Approximate values from a learned model for real and hypothetical materials (not simulated directly)

With ML-r2SCAN+rVV10 with HSE06 band edges, we obtain for a Bi (01-12) contact to single-layer GeSe (remark: this method failed a lab check) an E_c − E_F at the interface of 1.0 eV. With ML-r2SCAN+rVV10 with HSE06 band edges, we obtain for an Ir (110) contact to single-layer phosphorene (remark: this method failed a lab check) an E_c − E_F at the interface of 0.5 eV. With ML-r2SCAN+rVV10 with HSE06 band edges, we obtain for monolayer WSi2N4 on ZrSiSe (remark: this method failed a lab check) an E_c − E_F at the interface of 2.0 eV. With ML-r2SCAN+rVV10 with HSE06 band edges, we obtain for monolayer BiOI on Y(0001) (remark: this method failed a lab check) an E_c − E_F at the interface of -0.8 eV. Calculations on an As (01-12) contact to single-layer α-In2Se3 (tetrahedral In down) with ML-r2SCAN+rVV10 with HSE06 band edges (remark: this method failed a lab check) yield an E_c − E_F at the interface of 0.5 eV. Calculations on monolayer SnS on Ru(10-10) with ML-r2SCAN+rVV10 with HSE06 band edges (remark: this method failed a lab check) yield an E_c − E_F at the interface of 0.5 eV. Calculations on a CoSi2 (111) contact to single-layer GeS with ML-r2SCAN+rVV10 with HSE06 band edges (remark: this method failed a lab check) yield an E_c − E_F at the interface of 1.3 eV. With ML-r2SCAN+rVV10 with HSE06 band edges, we obtain for an Y (0001) contact to single-layer GaS (remark: this method failed a lab check) an E_c − E_F at the interface of 1.6 eV.